Surrogate-model predictions

ML-estimated r2SCAN gives migration of interstitial Zr in Cu2O (Pn-3m) (cuprite, charge +2) a migration barrier of 0.67 eV.

estimated HSE06 gives a nearest-neighbor pair of titanium in place of one aluminum atom and an Al_As substitution in B3 AlAs an association energy for Al_As(-1) + Ti_Al(+1) → Al_As–Ti_Al(0) of 1.04 eV.

ML-predicted HSE06 predicts that La on Zr's site next to S on O's site in monoclinic ZrO2 has a binding energy of the +7 complex of 1.1 eV.

estimated r2SCAN gives Cu migration by the vacancy mechanism in NiSi2 (Fm-3m) (fluorite-type, on Si's site, paired with a vacancy of Si) a kinetic barrier to long-range diffusion of 1.84 eV.

estimated HSE06 predicts that interstitially diffusing Se with charge +1 in ZnTe (F-43m) (zinc-blende) has a migration barrier of 0.66 eV.

ML-estimated r2SCAN gives P_O with a neighbouring V_O, q = +1 in La2O3 (P-3m1) (hexagonal) a migration barrier of 1.49 eV.

estimated r2SCAN gives the -1 state of P on interstitial sites in wurtzite BeO a migration barrier of 1.59 eV.

estimated r2SCAN gives Sr substituting Si and migrating via a Si vacancy in charge state 0 in SiC (P63mc) (4H) a hopping barrier for long-range diffusion of 4.76 eV.

surrogate HSE06 gives a W_Hf substitution beside a Ge_Hf substitution in HfZrO4 (Pc) (an ordered alloy) (remark: shallow levels aren't counted) a ε(+3/+2) measured down from the conduction band edge of 5.26 eV.

surrogate HSE06 predicts that the 1NN complex of the Te_F substitutional defect with Ge occupying one Ca site in alpha-CaF2 (remark: shallow levels aren't counted) has a ε(+3/+2) − E_V of 2.66 eV.

ML-r2SCAN gives mobile interstitial C in charge state -2 in zinc-blende GaAs a migration barrier of 1.03 eV.

estimated HSE06 predicts that B_int, q = +1 in SiO2 (P3221) (α-quartz) has a kinetic barrier to long-range diffusion of 1.39 eV.